These calculated values have been blurred a little, so none is exact

monoclinic HfO2 in P21/c, nearest-neighbor pair of an yttrium atom occupying a hafnium site and substitutional barium on the hafnium sublattice | approximate HSE06 (remark: Ba_Hf–Y_Hf(0) has rearranged away from the named sites; the host may rearrange around Ba_Hf–Y_Hf(0); the host may rearrange around Ba_Hf(0)) | binding energy in the neutral charge state: 0.63 eV